At 300 K, SnCl₄ has an ML-estimated melting point of 283 K.